Calculated results with some random noise added

We ran approximate HSE06 hybrid DFT on the C-Cd pair (C_N–Cd_Ga) in wurtzite gallium(III) nitride (space group P63mc, No. 186) and found that its transition level below conduction band (+2/-1) is 2.09 eV.